ML estimates:

At the ML-GGA-PBEsol level, the hexagonal YPd2Mg(10-13) surface [#194] shows a specific surface energy of 1.29 J/m^2.
According to ML-r²SCAN+rVV10, the (301) surface of Ba2SnTe3 [Pnma] has a specific surface energy of 0.41 J/m^2.
At the ML-r²SCAN level, the monoclinic TaV2C(010) surface [#12] shows a specific surface energy of 2.85 J/m^2.
According to ML-GGA-PBEsol, the cubic ZrNb6Sb(100) surface [#200] has a specific surface energy of 2.23 J/m^2.